| crystal | symmetry | functional | remark | result |
|---|---|---|---|---|
| PrAu2Ge | Pnma, orthorhombic | ML-r2SCAN | - | E_f -0.7 eV per atom |
| K2Sn2Ge4Te3S4 | P-1, triclinic | ML-HSE06 with spin-orbit coupling where it matters, over all directions | - | effective mass of electrons 0.4 m_0 |
| monoclinic molybdenum dioxide (10-1)/rhombohedral cesium oxide (0001) stack | - | ML-r²SCAN+rVV10 with HSE06 band edges | this method failed a lab check | Schottky barrier to the conduction band 1.8 eV |
| tetragonal dimolybdenum nitride (001)/hexagonal hafnium(10-10) junction | - | ML-r²SCAN+rVV10 | this method failed a lab check | work per unit area to separate the interface into two free surfaces 4.3 J/m² |